Estimates for ideal, clean interfaces

| formula | functional | remark | work of separation [J/m²] |
|---|---|---|---|
| F-43m BP(100) deposited on Pnma CuSbS2(001) | surrogate r²SCAN+rVV10 | - | 1.61 |
| I4/mcm W5Si3(110) on Pm-3m SmRh(111) | surrogate r²SCAN+rVV10 | - | 3.86 |
| Fm-3m Al(100) deposited on C2/m CoGe(001) | surrogate r²SCAN+rVV10 | - | 3.58 |
| R-3m Sb(0001) deposited on P63/mmc TaS2(0001) | surrogate r²SCAN+rVV10 | - | 0.44 |
| I-4 Ni3P(110) deposited on P63/mmc Tc(10-11) | surrogate r²SCAN+rVV10 | - | 4.05 |
| I-4 ZnAl2Se4(100) deposited on Fm-3m SrO(100) | surrogate r²SCAN+rVV10 | - | 0.26 |
| Pm-3m LaB6(111) on Pm-3m ThRh3(111) | surrogate r²SCAN+rVV10 | - | 4.16 |
| P63mc AlN(11-20) deposited on P3121 GaPO4(10-10) | surrogate r²SCAN+rVV10 | - | 1.43 |
| Pa-3 RuTe2(110) deposited on P-3m1 Tm2O2S(0001) | surrogate r²SCAN+rVV10 | - | 0.56 |
| Pbcn V2C(111) deposited on P-62m Pt2Ge(10-11) | surrogate r²SCAN+rVV10 | - | 4.33 |
| Pnnm CuSe2(101) deposited on Fm-3m NdTe(100) | surrogate r²SCAN+rVV10 | - | 1.53 |
| Pm-3m ThRh3(100) on Fm-3m Li2S(111) | surrogate r²SCAN+rVV10 | this method failed a lab check: work of separation | 1.27 |
| I4/mmm Gd2BiO2(001) on I4/mmm Y2BiO2(103) | surrogate r²SCAN+rVV10 | - | 1.77 |
| CoAl(110)/Ti-terminated 312 MAX-structured Ti3SiC2(0001) interface | surrogate r²SCAN+rVV10 | this method has passed no lab check, and failed one on pairs that react | 4.67 |
| Pm-3m NiAl(110) deposited on Pbcn V2C(110) | surrogate r²SCAN+rVV10 | - | 4.12 |
| P-6m2 ZrTe(10-11) deposited on P63/mmc Dy(10-11) | surrogate r²SCAN+rVV10 | - | 2.15 |